ML-r²SCAN+rVV10 gives MgH4C10Se2N16 in C2/c, monoclinic a highest long-wavelength LO phonon frequency ω_LO of 3331 cm⁻¹. ML-r²SCAN shifted to the HSE06 gap gives AgAuCsF6 in P312, trigonal a birefringence value (Δn) at λ = 589 nm of 0.34.